Task: estimate the ML-DFT-r2SCAN result for Mg2AlTaN4 (#7).
Answer: effective mass of electrons 1.14 m_e

Task: estimate the ML-r2SCAN, quasi-harmonic to first order result for ordered Ga1.5Al1.5O4 (#8).
Answer: r2SCAN-calculated average linear thermal expansivity at T = 300 K 4.4 10⁻⁶/K